Estimated by a model fitted to DFT

Within ML-estimated r2SCAN meta-GGA, Va_Cd-mediated Ba_Cd diffusion in CdTe (q=-2) is found to have a migration barrier of 1.59 eV.
Cr interstitial migration in ordered zincblende In₀.₅Ga₀.₅As (q=+2) was studied in estimated HSE06 hybrid DFT, where its migration barrier equals 0.64 eV.
Va_O-mediated P_O diffusion in MgO (q=0) was studied in ML-predicted r2SCAN meta-GGA, where its migration barrier equals 3.98 eV.
Va_Ag-mediated Zn_Ag diffusion in Ag was studied in ML-estimated r2SCAN meta-GGA, where its migration barrier equals 0.75 eV.
Within estimated r2SCAN meta-GGA, Na interstitial migration in monoclinic O₂Zr (q=+1) is found to have a migration barrier of 2.32 eV.
Within ML-estimated r2SCAN meta-GGA, Cd migration by the vacancy mechanism in SiC [P63mc] (4H, on Si's site, paired with a vacancy of Si, charge -2) is found to have a migration barrier of 3.44 eV.
Within ML-predicted r2SCAN meta-GGA, In interstitial migration in cuprite Cu₂O (q=+3) is found to have a migration barrier of 0.6 eV.
Within ML-estimated r2SCAN meta-GGA, S interstitial migration in orthorhombic F₃Y (q=+2) is found to have a migration barrier of 1.26 eV.
Within ML-estimated r2SCAN meta-GGA, Mo migration by the vacancy mechanism in ZnS [F-43m] (zinc-blende, on Zn's site, paired with a vacancy of Zn, charge -1) is found to have a migration barrier of 1.7 eV.
N migration by the vacancy mechanism in HfO2 [P21/c] (monoclinic, on O's site, paired with a vacancy of O, charge +1) was studied in ML-r2SCAN meta-GGA, where its migration barrier equals 2.27 eV.
Within ML-estimated HSE06 hybrid DFT, W migration by the vacancy mechanism in ZnSe [F-43m] (zinc-blende, on Zn's site, paired with a vacancy of Zn, charge 0) is found to have a migration barrier of 1.95 eV.
Within ML-predicted r2SCAN meta-GGA, Hf interstitial migration in AlN (q=+2) is found to have a migration barrier of 2.11 eV.
Within ML-estimated r2SCAN meta-GGA, Co interstitial migration in β-Ga₂O₃ (q=+2) is found to have a migration barrier of 0.37 eV.
Ni interstitial migration in hexagonal La₂O₃ (q=+1) was studied in ML-predicted r2SCAN meta-GGA, where its migration barrier equals 0.77 eV.
Within ML-estimated r2SCAN meta-GGA, Va_O-mediated Se_O diffusion in wurtzite BeO (q=+2) is found to have a migration barrier of 3.01 eV.
Within estimated HSE06 hybrid DFT, Va_In-mediated Sr_In diffusion in InP (q=-4) is found to have a migration barrier of 2.08 eV.
Within ML-r2SCAN meta-GGA, Si migration by the vacancy mechanism in GaP [F-43m] (zinc-blende, on Ga's site, paired with a vacancy of Ga, charge -2) is found to have a migration barrier of 2.55 eV.
Within ML-estimated r2SCAN meta-GGA, Mo interstitial migration in corundum Al₂O₃ (q=+4) is found to have a migration barrier of 3.93 eV.
Within surrogate r2SCAN meta-GGA, Va_Ni-mediated W_Ni diffusion in fluorite-type NiSi₂ is found to have a migration barrier of 3.43 eV.
Within ML-r2SCAN meta-GGA, P interstitial migration in Ge (q=+3) is found to have a migration barrier of 1.27 eV.
Within estimated r2SCAN meta-GGA, Va_C-mediated Nb_C diffusion in rocksalt CTa is found to have a migration barrier of 4.44 eV.
Va_C-mediated Si_C diffusion in diamond-cubic C (q=0) was studied in ML-HSE06 hybrid DFT, where its migration barrier equals 8.2 eV.
Vanadium interstitial migration in zincblende AsB (q=+1) was studied in ML-HSE06 hybrid DFT, where its migration barrier equals 1.73 eV.
Within estimated r2SCAN meta-GGA, Va_Ti-mediated Be_Ti diffusion in anatase O₂Ti (q=-6) is found to have a migration barrier of 1.89 eV.
Within ML-predicted r2SCAN meta-GGA, N interstitial migration in rhombohedral AlLaO₃ (q=+5) is found to have a migration barrier of 2.02 eV.
Va_Ga-mediated Sr_Ga diffusion in AsGa (q=-4) was studied in ML-predicted r2SCAN meta-GGA, where its migration barrier equals 2.4 eV.
Ta interstitial migration in bulk 2H-S₂W (q=0) was studied in ML-predicted r2SCAN meta-GGA, where its migration barrier equals 1.45 eV.
Within estimated r2SCAN meta-GGA, H migration by the interstitial mechanism in ZnTe [F-43m] (zinc-blende, charge -1) is found to have a migration barrier of 0.86 eV.
Within ML-predicted r2SCAN meta-GGA, Va_Rh-mediated Nb_Rh diffusion in Rh is found to have a migration barrier of 1.82 eV.
Zr interstitial migration in tetragonal O₃SrTi (q=+2) was studied in ML-estimated r2SCAN meta-GGA, where its migration barrier equals 1.77 eV.
Va_Si-mediated Ni_Si diffusion in C54 Si₂Ti was studied in ML-estimated r2SCAN meta-GGA, where its migration barrier equals 1.11 eV.
Within ML-estimated r2SCAN meta-GGA, Pd interstitial migration in bixbyite O₃Sc₂ (q=0) is found to have a migration barrier of 0.91 eV.